compound; space group; theory; remark; result
LaAlMg₂Au₄; R3̄m, #166; ML-r2SCAN; -; rigidity modulus 30.7 GPa
a-Ge–As–Te (12 at.% Ge, 13 at.% As and 75 at.% Te); -; ML-r²SCAN+D3; a learned potential made the glass; formation energy per atom 0.10 eV atom⁻¹